Neural-network predictions for materials that may not exist (not calculations):

According to ML-r2SCAN, ErTi31C31H (space group C2/m) has a mean linear CTE at 300 K of 6.6 ppm/°C.

At the ML-r2SCAN level, amorphous Si54Ta42Ti4 oxynitride with 7% N (remark: a learned potential made the glass) shows an energy of formation of -2.77 eV atom⁻¹.